{"compound": "monoclinic CuPtAsSe2", "space_group": "P2/c", "method": "ML-r²SCAN+rVV10", "K/G": 2.4}